According to ML-r²SCAN+U, triclinic Li3Zn2NiP3O12 in P1, no. 1 has a sound velocity vT (shear mode) of 3.26 km/s. At the ML-HSE06 + spin-orbit coupling level, the In0.5Ga0.5As0.9375Sb0.0625/MgSe interface, strained to InP (001) shows an estimated band gap Eg of In0.5Ga0.5As0.9375Sb0.0625 of 0.549 eV. According to ML-r2SCAN meta-GGA, cubic BaCu7 in Fm-3m, no. 225 has a reflectance at 450 nm of 54.4 %. At the ML-r²SCAN+U shifted to the HSE06 gap level, orthorhombic Sr7HfCo2O13 in Cmmm, no. 65 shows a refractive-index anisotropy at 589 nm of 0.085. At the ML-r²SCAN + spin-orbit coupling level, SrMg2Se4 in Immm shows a spin-splitting parameter α of the valence band of 0.0000 eV Å. At the ML-r2SCAN meta-GGA level, trigonal Sr2Ge3 in P-3m1, no. 164 shows an elastic constant C11 of 82 GPa. At the ML-r2SCAN meta-GGA level, tetragonal Gd2Ga2GeP3 in P4/mmm, no. 123 shows a crystallographic density Dx of 6.19 g/cm3. According to ML-r2SCAN meta-GGA, tetragonal ZnPtO2 in P-4m2, no. 115 has a real part of the dielectric constant at a wavelength of 633 nm of 3.8. At the ML-r2SCAN meta-GGA level, orthorhombic Pd5Au6Zn in Cmmm, no. 65 shows a ΔEf with SOC of -0.17 eV per atom. According to ML-r2SCAN meta-GGA, tetragonal VCrPt14 in P4/mmm, no. 123 has a magnetic ordering temperature in the mean-field approximation of 221 K. According to ML-r2SCAN meta-GGA, HfZrMnPd in F-43m has an imaginary part of the interband dielectric function at 2 eV of 17.8. At the ML-HSE06 + spin-orbit coupling level, In0.6875Al0.125Ga0.1875P/Al0.4375Ga0.5625As0.75P0.25 on GaAs(001) shows an estimated band gap Eg of In0.6875Al0.125Ga0.1875P of 1.87 eV.